Compound	Space group	System	Theory	Result
ScLuO3	No. 62	paired Lu-on-Sc and Sc-on-Lu antisites, charge: 0	ML-DFT (r2SCAN)	antisite pair formation energy (nearby sites) 0.83 eV
Sc3Ni	Pmm2	-	ML-DFT (r2SCAN)	formation energy from the elements -0.20 eV atom⁻¹